{"formula": "Fr3Rb2H5", "sg": "C2/m", "xc": "ML-r2SCAN+rVV10 shifted to the HSE06 gap", "long-wavelength Δn": 0.0077}
{"formula": "Ca3Ti2O7", "sg": "Pbcn", "xc": "ML-r2SCAN shifted to the HSE06 gap", "long-wavelength Δn": 0.028}
{"formula": "Mn6Si8Sn2Se15O5", "sg": "Pmn21", "xc": "ML-r2SCAN shifted to the HSE06 gap + spin-orbit coupling", "long-wavelength Δn": 0.121}
{"formula": "YMoO3 (yttrium molybdenum oxide)", "sg": "P2_12_12_1, #19", "xc": "ML-r2SCAN+U shifted to the HSE06 gap", "long-wavelength Δn": 0.071}